{"compound": "NdY6Al6Ge2Ru4", "space_group": "Pmc21", "method": "ML-DFT (r2SCAN)", "states at the Fermi level [per eV per atom]": 0.572}
{"compound": "K2AlP2S7", "space_group": "#12", "method": "ML-r²SCAN+rVV10", "estimated least direct gap [eV]": 2.68}
{"compound": "Sc4C3 (110) (I-43d) with an AgScSe2 (10-10) (P-3m1) overlayer", "method": "ML-r²SCAN+rVV10", "interface dipole [eV]": 2.19}
{"compound": "Sr3O2F", "space_group": "#63", "method": "ML-DFT (r2SCAN)", "states at the Fermi level [per eV per atom]": 0.129}